# Approximate values from a learned model for materials that may not exist (not first-principles results)

When tetragonal BaZrBi [I4/mmm] is calculated with ML-r²SCAN+rVV10, the Drude plasma frequency is 2.41 eV. We ran ML-RPBE on the (100) surface of YIr3Rh [Pc] and found that its DFT-RPBE adsorption energy E_ads of N is -0.51 eV. We ran ML-r2SCAN on Ga and Mg on each other's sites in Ag2MgGaF7 [Imma] (charge: 0) and found that its ΔE for site exchange of a nearby atom pair is 0.28 eV. We ran ML-r²SCAN with HSE06 band edges on C replacing Al (CAl) in monoclinic LiAlSi2S6 [C2/c] (defect formation energy minimized over growth conditions) (remark: further charges may be stable) and found that its midgap formation energy is 2.28 eV.